the cubic BaTe(100)/half-Heusler TaRuSb(110) heterointerface was studied in ML-r2SCAN+rVV10 with HSE06 band edges, where its valence offset (film less substrate) equals -1.20 eV.

Si(100) covered by Pt2Ge, with segregated O was studied in ML-r2SCAN with HSE06 band edges (remark: this method failed a lab check), where its electron barrier equals 0.68 eV.

A silicon vacancy defect (Vac_Si) in tetragonal Mn4Si7 (P-4c2) was studied in an ML model of the study of a defect (r2SCAN, against HSE06's band edges) (remark: further charges may be stable), where its defect's formation energy in mid-gap, under the growth that favours it equals 1.16 eV.

Within ML-r2SCAN+rVV10 with HSE06 band edges, Sb vacancy in CdInSbS (R3m) (remark: further charges may be stable) is found to have a transition level above valence band (0/-1) of 0.25 eV.